Estimates, from a fitted model

# ML-estimated mean atomic volume [Å³ per atom]; ML-estimated Debye temperature θ_D [K]
PdIr: 14.26 360
PrMg3(OH)6Cl3: 12.29 408
Ti2P4Rb2O15: 14.17 457
Mn0.41Zn0.59TiO3: 10.75 524
NdCo2Pt: 16.80 228
SrMg3TiN4: 13.30 555
KSbH3C6F5: 13.45 205
CrCo2I2O11: 13.62 289
LiGa3Te5: 29.7 192
La1.5Lu0.5ClCN3: 17.22 299
H8AuC2S2IN4 (space group C2/c, No. 15): 13.84 176
Na5FeSeO2: 19.17 306
C4H12I2O7W2: 12.45 205
Li2NaHoV2O8: 12.61 433
RbAsF4: 18.39 181
CsNd(SnSe3)2: 31.4 157
Rb2Cs4Pt3P12O24 (space group P2_1/c, No. 14): 17.83 248
Sb0.09Sn0.91: 27.8 173
FeSiAg2S4: 20.5 251
CeRh2Y2: 23.7 179
LiMo2RhO8: 12.64 366
TmAgS2 (space group P2_1/c, No. 14): 21.6 233
RbMg9Zn4B6P15: 19.55 373
CaNa0.2Ag0.8P: 21.2 312